Machine-learning estimates, not calculations

crystal; space group; system; method; remark; result
HfZrO4; #7; complex of carbon replacing oxygen and tantalum replacing zirconium, alloy with ordered site occupancy; ML-predicted HSE; shallow levels aren't counted; transition level below conduction band (-3/-5) 0.02 eV
4H-SiC; P63mc; vacancy of C next to interstitial Cu; estimated HSE; shallow levels aren't counted; transition level below conduction band (0/-1) 0.87 eV